Machine-learning estimates for known or invented materials:

crystal	symmetry	case	method	diffusion barrier [eV]
Br$_2$O$_{11}$Te$_4$Zr$_2$	P-1	migration of the bromine vacancy, ion charge: 2, path: the easiest	ML-r²SCAN on a learned potential's paths	1.1
LaPSY	R3m	S$_\text{i}$ migration, path: the easiest	ML-r²SCAN+rVV10 on a learned potential's paths	1.2
MoO$_6$Y$_2$	P2$_1$/c	migration of the yttrium vacancy, ion charge: 3, path: the easiest	ML-HSE06 on a learned potential's paths	1.7
Ba$_2$GaSe$_5$Ti	Cmc2$_1$	migration of the barium vacancy, ion charge: 1, path: the easiest	ML-HSE06 on a learned potential's paths	1.1
Cu$_{10}$O$_6$Sr	C2	migration of the oxygen vacancy, ion charge: -2, path: the easiest	ML-HSE06 on a learned potential's paths	0.6
CaRh2P2	I4/mmm	Ca migration by the vacancy mechanism, path: the easiest	ML-r²SCAN on a learned potential's paths	3.0
O$_6$SSc$_2$	P2$_1$2$_1$2$_1$	Sc$_\text{i}$ migration, ion charge: 3, path: the easiest	ML-r²SCAN on a learned potential's paths	1.6
C3H7KN8O4	P-1	K migration by the vacancy mechanism, charge: 2, path: the easiest	ML-r²SCAN on a learned potential's paths	0.9
Co2B	I4/mcm	Co migration by the vacancy mechanism, path: the easiest	ML-r²SCAN on a learned potential's paths	1.5
Ca7La14VAsO32	P3m1	Ca migration by the vacancy mechanism, charge: 2, path: the easiest	ML-r²SCAN on a learned potential's paths	1.6
Li16Si8Te7S16O	P-1	Si migration by the vacancy mechanism, charge: 2, path: the easiest	ML-HSE06 on a learned potential's paths	1.1
BaGeN$_2$	I-42d	migration of the barium vacancy, ion charge: 2, path: the easiest	ML-HSE06 on a learned potential's paths	1.2
LaNaS$_2$	C2/m	Na$_\text{i}$ migration, ion charge: 1, path: the easiest	ML-HSE06 on a learned potential's paths	0.5
La$_2$O$_3$	Ia-3	migration of the lanthanum vacancy, ion charge: 3, path: the easiest	ML-r²SCAN on a learned potential's paths	2.2
NbTe$_4$Zr$_3$	Pm-3m	migration of the zirconium vacancy, ion charge: 2, path: the easiest	ML-HSE06 on a learned potential's paths	1.6
Mo$_2$N$_4$Ni$_3$	Pc	N$_\text{i}$ migration, path: the easiest	ML-r²SCAN on a learned potential's paths	1.6
Fe3GaC2	P63/mmc	Fe migration by the vacancy mechanism, path: the easiest	ML-r²SCAN on a learned potential's paths	2.1
CeCo₂Ge₉	P6/mmm, #191	Ce vacancy hopping, path: the easiest	ML-r²SCAN on a learned potential's paths	2.6
Rb$_2$S$_2$SbSe$_2$Y	R-3m	Se$_\text{i}$ migration, ion charge: 2, path: the easiest	ML-r²SCAN+rVV10 on a learned potential's paths	0.4
Cu$_2$O$_6$W	P2$_1$	migration of the oxygen vacancy, ion charge: -2, path: the easiest	ML-HSE06 on a learned potential's paths	0.9
AlN$_6$Sc$_5$	C2/m	migration of the scandium vacancy, ion charge: 3, path: the easiest	ML-HSE06 on a learned potential's paths	2.5
Fr2CaGa3PdAu	Pmma	Ga migration by the vacancy mechanism, path: the easiest	ML-r²SCAN on a learned potential's paths	1.1
La4NiGa	C2/c	La migration by the vacancy mechanism, path: the easiest	ML-r²SCAN on a learned potential's paths	0.4
Ge$_2$IrZn	P2$_1$/c	Zn$_\text{i}$ migration, path: the easiest	ML-r²SCAN on a learned potential's paths	0.4